Estimates for ideal, clean interfaces

ML-r2SCAN+rVV10 run on Os(10-10)/Zr5Te6(10-11) junction finished: interface separation energy = 2.4 J/m²